Approximate values from a learned model for real and hypothetical materials.

Task: estimate the ML-r2SCAN+rVV10 with HSE06 band edges result for Pbca ZnAs(010) on top of Pa-3 PtAs<sub>2</sub>(110), lattice match 2.
Answer: valence offset (film less substrate) 0.11 eV

Q: What does ML-r2SCAN+rVV10 with HSE06 band edges give for Pnma YScO<sub>3</sub>(100) on top of R-3m Sr<sub>2</sub>NBr(0001)?
A: The valence offset (film less substrate) is -1.45 eV.

Q: What does ML-r2SCAN+rVV10 with HSE06 band edges give for P-31m BaSb2O6(10-11) on I-42m Zr3GeO8(001)?
A: The valence offset (film less substrate) is -0.36 eV.

Task: estimate the ML-r2SCAN+rVV10 with HSE06 band edges result for P3121 BiPO4(10-10) on Fd-3m Si(100).
Answer: valence offset (film less substrate) -3.01 eV

Q: What does ML-r2SCAN+rVV10 with HSE06 band edges give for I4/mmm Ba<sub>3</sub>In<sub>2</sub>O<sub>6</sub>(001) on top of Pm-3m BaSnO<sub>3</sub>(110)?
A: The valence offset (film less substrate) is 1.64 eV.

Q: What does ML-r2SCAN+rVV10 with HSE06 band edges give for P4/mmm TlAlF<sub>4</sub>(001) on top of R-3m Sr<sub>2</sub>NI(11-20)?
A: The valence offset (film less substrate) is -3.25 eV.

Q: What does ML-r2SCAN+rVV10 with HSE06 band edges give for R-3m GeSb<sub>2</sub>Te<sub>4</sub>(0001) on top of Fdd2 Ag<sub>2</sub>O<sub>3</sub>(110)?
A: The valence offset (film less substrate) is 1.46 eV.

Task: estimate the ML-r2SCAN+rVV10 with HSE06 band edges result for P4/nmm SrHCl(001) on top of Fd-3m Si(111).
Answer: valence offset (film less substrate) -2.36 eV

Task: estimate the ML-r2SCAN+rVV10 with HSE06 band edges result for Pnma SnS(100) on top of C2/m Sc<sub>2</sub>Si<sub>2</sub>O<sub>7</sub>(110).
Answer: valence offset (film less substrate) 3.81 eV

Q: What does ML-r2SCAN+rVV10 with HSE06 band edges give for R3m MoS<sub>2</sub>(0001) on top of C2/m AlNbO<sub>4</sub>(20-1)?
A: The valence offset (film less substrate) is 1.07 eV.

Task: estimate the ML-r2SCAN+rVV10 with HSE06 band edges result for P-3m1 Ge<sub>2</sub>As<sub>2</sub>Te<sub>5</sub>(0001) on top of Fd-3m Ge(100).
Answer: valence offset (film less substrate) -0.27 eV

Q: What does ML-r2SCAN+rVV10 with HSE06 band edges give for Fm-3m ThO<sub>2</sub>(111) on top of R-3 ZnPdF<sub>6</sub>(0001)?
A: The valence offset (film less substrate) is 2.67 eV.

Task: estimate the ML-r2SCAN+rVV10 with HSE06 band edges result for Pm-3m RbMnF3(100) on I4/mmm Sr2TiO4(001).
Answer: valence offset (film less substrate) -0.33 eV

Task: estimate the ML-r2SCAN+rVV10 with HSE06 band edges result for Fd-3m ZnAl<sub>2</sub>O<sub>4</sub>(111) on top of Fm-3m K<sub>2</sub>S(111).
Answer: valence offset (film less substrate) -0.54 eV

Task: estimate the ML-r2SCAN+rVV10 with HSE06 band edges result for P4/nmm ThOTe(001) on top of I-42m Zr<sub>3</sub>GeO<sub>8</sub>(101).
Answer: valence offset (film less substrate) 1.54 eV

Task: estimate the ML-r2SCAN+rVV10 with HSE06 band edges result for Fm-3m Cs<sub>2</sub>PbCl<sub>6</sub>(111) on top of I-42d CuInS<sub>2</sub>(110).
Answer: valence offset (film less substrate) -1.75 eV

Task: estimate the ML-r2SCAN+rVV10 with HSE06 band edges result for Amm2 KNbO<sub>3</sub>(100) on top of R-3m CsICl<sub>2</sub>(01-12).
Answer: valence offset (film less substrate) 0.12 eV

Q: What does ML-r2SCAN+rVV10 with HSE06 band edges give for P31c Si<sub>3</sub>N<sub>4</sub>(10-10) on top of I4/mmm Bi<sub>2</sub>O<sub>2</sub>Te(103)?
A: The valence offset (film less substrate) is -1.34 eV.

Q: What does ML-r2SCAN+rVV10 with HSE06 band edges give for Cmcm Ca3VN3(001) on F-43m CdTe(110)?
A: The valence offset (film less substrate) is 0.25 eV.

Task: estimate the ML-r2SCAN+rVV10 with HSE06 band edges result for P3<sub>1</sub>21 Te(10-10) on top of P4<sub>2</sub>/mnm MgSb<sub>2</sub>O<sub>6</sub>(100).
Answer: valence offset (film less substrate) 3.47 eV

Task: estimate the ML-r2SCAN+rVV10 with HSE06 band edges result for P63/m AcBr3(10-11) on P-1 Te3SeO8(001).
Answer: valence offset (film less substrate) 0.16 eV

Task: estimate the ML-r2SCAN+rVV10 with HSE06 band edges result for Cmce P(010) on top of P2<sub>1</sub> Te<sub>2</sub>O<sub>5</sub>(001), lattice match 3.
Answer: valence offset (film less substrate) 3.09 eV

Task: estimate the ML-r2SCAN+rVV10 with HSE06 band edges result for Fm-3m NaCl(110) on top of Fm-3m BaS(100).
Answer: valence offset (film less substrate) -2.31 eV

Task: estimate the ML-r2SCAN+rVV10 with HSE06 band edges result for Pnma YF3(101) on Cm ScAl3N4(010) [wurtzite (11-20)].
Answer: valence offset (film less substrate) -4.64 eV

Q: What does ML-r2SCAN+rVV10 with HSE06 band edges give for P6<sub>3</sub>mc AlN(10-10) on top of P-3m1 ThCu<sub>2</sub>P<sub>2</sub>(10-11)?
A: The valence offset (film less substrate) is -2.53 eV.

Task: estimate the ML-r2SCAN+rVV10 with HSE06 band edges result for Pm-3m Rb<sub>3</sub>AuO(110) on top of F-43m BeS(110).
Answer: valence offset (film less substrate) 3.08 eV

Q: What does ML-r2SCAN+rVV10 with HSE06 band edges give for C2/m Sb<sub>2</sub>AsS<sub>2</sub>(20-1) on top of Ibam SiS<sub>2</sub>(010)?
A: The valence offset (film less substrate) is 2.55 eV.

Q: What does ML-r2SCAN+rVV10 with HSE06 band edges give for P-3m1 CaO<sub>2</sub>H<sub>2</sub>(0001) on top of F-43m GaAs(100), lattice match 2?
A: The valence offset (film less substrate) is -3.85 eV.

Task: estimate the ML-r2SCAN+rVV10 with HSE06 band edges result for P-3m1 MgBr<sub>2</sub>(0001) on top of Pnma MoO<sub>3</sub>(100), lattice match 2.
Answer: valence offset (film less substrate) 1.68 eV

Q: What does ML-r2SCAN+rVV10 with HSE06 band edges give for R-3m RbTmS<sub>2</sub>(0001) on top of P6<sub>3</sub>/mmc InGaO<sub>3</sub>(0001) (remark: 4f levels left out)?
A: The valence offset (film less substrate) is 3.38 eV.

Q: What does ML-r2SCAN+rVV10 with HSE06 band edges give for I4/mmm Ca<sub>4</sub>As<sub>2</sub>O(001) on top of P2/c LuTaO<sub>4</sub>(010)?
A: The valence offset (film less substrate) is 4.42 eV.

Task: estimate the ML-r2SCAN+rVV10 with HSE06 band edges result for Pnma CaSc<sub>2</sub>O<sub>4</sub>(001) on top of Fd-3m ZnAl<sub>2</sub>O<sub>4</sub>(100).
Answer: valence offset (film less substrate) 0.76 eV